Machine-learning estimates, not calculations

Compound  Method  Remark  Work of separation [J/m²]
I4/mmm MoSi2(001) on Pm-3m Cu3Au(100)  ML-estimated r²SCAN+rVV10  -  3.8
W5Si3(110)/Ca4Bi2O(001) junction  ML-estimated r²SCAN+rVV10  this method failed a lab check: work of separation  1.43